compound; functional; remark; result
ZnGeP2(100) [I-42d]/BaI2(101) [Pnma] junction; ML-r2SCAN+rVV10 with HSE06 band edges; -; band offset VBM(ZnGeP2) − VBM(BaI2) 1.37 eV
Pnma PrScO3(100) on Pm-3m K3AuO(100); ML-r2SCAN+rVV10 with HSE06 band edges; 4f levels left out; band offset VBM(PrScO3) − VBM(K3AuO) -2.15 eV